Estimated by a model fitted to DFT

Crystal; Space group; System; Theory; Result
zinc-blende ZnSe; F-43m; Al on Zn's site next to Ti on Zn's site; surrogate HSE06 hybrid DFT; binding energy (positive if they attract) (Fermi level at the valence band's top) -0.66 eV
InGaAs2; P-4m2; Pt migration by the interstitial mechanism, ordered zinc-blende, charge 0; estimated HSE06 hybrid DFT; migration barrier 0.4 eV
zinc-blende cadmium telluride; -; Ga_{Te}–Fe_{i} center; ML-estimated HSE06 hybrid DFT; binding energy (positive if they attract) (Fermi level at the conduction band's bottom) 0.44 eV
HfZrO4; Pc; Cu on Hf's site next to La on Zr's site, an ordered alloy; ML-estimated HSE06 hybrid DFT; binding energy (positive if they attract) (Cu_Hf(-3) + La_Zr(-1) → Cu_Hf–La_Zr(-4)) -0.06 eV